{"formula": "Tl₂₄Cd₇BeBr₄₀ (thallium cadmium beryllium bromide)", "sg": "I4̄m2", "case": "(110) slab", "xc": "ML-DFT-r2SCAN", "surface energy [J/m²]": 0.14}
{"formula": "Dy₂ZnS₄ (dysprosium zinc sulfide)", "sg": "Pnma", "case": "Pd dopant on a S site (Pd_S), Δμ at the growth limit of lowest defect ΔHf", "xc": "ML-r²SCAN with HSE06 band edges", "remark": "further charges may be stable", "formation energy with Fermi level in mid gap [eV]": 2.32}
{"formula": "Ir(001) bonded to MoN(0001)", "xc": "ML-r²SCAN+rVV10", "remark": "this method failed a lab check", "work of separation [J/m²]": 4.10}
{"formula": "Sr24NbV15O64", "sg": "R3m", "xc": "ML-DFT-r2SCAN", "mean lattice thermal conductivity with one isotope of each element at 300 K by the Boltzmann equation in r2SCAN [W/(m K)]": 0.90}
{"formula": "Pr₆Al₂Fe₁₂Si₁₆Te₉", "sg": "Immm", "case": "(015) slab", "xc": "ML-DFT-r2SCAN", "surface energy [J/m²]": 0.81}
{"formula": "Fm-3m NaCl(110) on Fm-3m Ag(111)", "xc": "ML-r²SCAN+rVV10", "remark": "this method failed a lab check", "work of separation [J/m²]": 0.54}
{"formula": "Ge₃Se₂ glass", "xc": "ML-r²SCAN with HSE06's shift", "remark": "a learned potential made the glass; this method failed a lab check", "estimated Tauc gap [eV]": 0.57}
{"formula": "Nb₅K₄Si (niobium potassium silicide)", "sg": "P4/mmm", "xc": "ML-DFT-r2SCAN", "shear modulus [GPa]": 10.4}